Machine-learning estimates, not calculations

| Compound | Functional | Remark | Ideal work of separation [J/m2] |
|---|---|---|---|
| Pnma Co2Si(001) on Pnma SrCaSi(100) | ML-estimated r²SCAN+rVV10 | this method failed a lab check: work of separation | 1.68 |
| I-42d CuGaS2(101) on Fdd2 Ba3P4(010) | ML-estimated r²SCAN+rVV10 | - | 0.85 |
| P63/mmc AuSn (0001)/I4/m Hf5Te4 (100) stack | ML-estimated r²SCAN+rVV10 | - | 1.61 |
| Fd-3m Ca2Nb2O7 (110)/P-43m Cu3VS4 (110) stack | ML-estimated r²SCAN+rVV10 | - | 0.66 |
| R-3m Sb (0001)/Fm-3m KCl (100) stack | ML-estimated r²SCAN+rVV10 | this method failed a lab check: work of separation | 0.19 |
| Be(0001) on TaSi2(0001) (C40 structure) | ML-estimated r²SCAN+rVV10 | this method has passed no lab check, and failed one on pairs that react | 3.08 |
| Cu(001) on TaN-ended Ta2N(10−11) (ε-Fe2N structure) | ML-estimated r²SCAN+rVV10 | this method has passed no lab check, and failed one on pairs that react | 2.67 |
| I4/mmm MoSi2(110) on Fd-3m YRh2(111) | ML-estimated r²SCAN+rVV10 | - | 3.45 |
| I4/mmm OsAl2 (001)/Fd-3m Gd2Ti2O7 (100) stack | ML-estimated r²SCAN+rVV10 | - | 1.69 |
| Cmcm ZrSi2 (021)/Fddd Sc2Se3 (001) stack | ML-estimated r²SCAN+rVV10 | this method failed a lab check: work of separation | 0.95 |
| P6/mmm HfB2(0001) on R-3m Bi(0001) | ML-estimated r²SCAN+rVV10 | - | 1.78 |
| P63/mmc Co(10-10) on I-42d CdGeAs2(101) | ML-estimated r²SCAN+rVV10 | this method failed a lab check: work of separation | 1.85 |